interface of In0.25Ga0.75Sb with In0.5Al0.5As0.875Sb0.125 (substrate: GaSb(110)) / ML-HSE06 + SOC (remark: this method failed a lab check) / hole barrier from the first layer into the second 0.7 eV
In0.3125Al0.375Ga0.3125As0.4375P0.5625/Al0.4375Ga0.5625As on GaAs(110) / ML-HSE06 + SOC (remark: this method failed a lab check) / hole barrier from the first layer into the second -0.2 eV
interface of Ge0.875Sn0.125 with GaP0.625Sb0.375 (substrate: GaAs(001)) / ML-HSE06 + SOC (remark: this method failed a lab check) / hole barrier from the first layer into the second 0.5 eV
interface of In0.5Al0.5As0.25P0.75 with AlP0.625Sb0.375 (substrate: GaAs(110)) / ML-HSE06 + SOC (remark: this method failed a lab check) / hole barrier from the first layer into the second -0.5 eV
interface of In0.25Ga0.75As0.6875Sb0.3125 with InP (substrate: InP(001)) / ML-HSE06 + SOC (remark: this method failed a lab check) / hole barrier from the first layer into the second 0.8 eV
interface of In0.25Al0.75N with In0.0625Al0.625Ga0.3125N (substrate: Al0.1875Ga0.8125N(10−10)) / ML-HSE06 + SOC (remark: this method failed a lab check) / hole barrier from the first layer into the second 0.1 eV
Si0.0625Ge0.9375/Si on Ge(001) / ML-HSE06 + SOC (remark: this method failed a lab check) / hole barrier from the first layer into the second 0.5 eV
interface of Si with Si0.90625Ge0.09375 (substrate: Ge(110)) / ML-HSE06 + SOC (remark: this method failed a lab check) / hole barrier from the first layer into the second -0.1 eV
GaAs0.875P0.125/In0.125Al0.375Ga0.5As on Zn0.4375Mg0.5625S(001) / ML-HSE06 + SOC (remark: this method failed a lab check) / hole barrier from the first layer into the second 0.1 eV
interface of Si0.8125Ge0.1875 with In0.625Al0.375As0.4375P0.5625 (substrate: C(110)) / ML-HSE06 + SOC (remark: this method failed a lab check) / hole barrier from the first layer into the second 0.1 eV
interface of AlAs0.625Sb0.375 with In0.25Al0.375Ga0.375As0.1875Sb0.8125 (substrate: GaSb(110)) / ML-HSE06 + SOC (remark: this method failed a lab check) / hole barrier from the first layer into the second -0.4 eV
interface of In0.5625Al0.4375Sb with InAs (substrate: InP(001)) / ML-HSE06 + SOC (remark: this method failed a lab check) / hole barrier from the first layer into the second 0.7 eV